All values below are estimates from a machine-learned model of what the named method would give, not calculations or measurements. Some random noise has been added.

In ML-HSE06, the interstitial-to-cluster binding energy associated with the complex formed when an extra Nb atom between lattice sites joins a dopant-vacancy complex of composition Zn3V in silicon (remark: all defects neutral) is 2.4 eV.
With the ML-HSE06 functional, the incremental interstitial binding energy for vanadium at an interstitial site held at a complex of one vacancy and one Se on adjoining lattice sites in germanium (remark: all defects neutral) works out to 3.1 eV.
For reference, the ML-HSE06 neutral complex binding energy for the Ca-on-Si substitution adjacent to a single Co interstitial in silicon is about 2.33 eV.
We report the ML-HSE06 interstitial trapping energy for a cluster of two Si substituted next to a vacancy in germanium after capturing one Mn atom in an interstitial position (remark: all defects neutral) as 4.5 eV.
For Cu substituting for Ge immediately neighbouring substitutional F on the Ge site in SiGe, ordered as zinc blende (the real alloy is random), ML-HSE06 gives the neutral-pair binding energy as 1.2 eV.
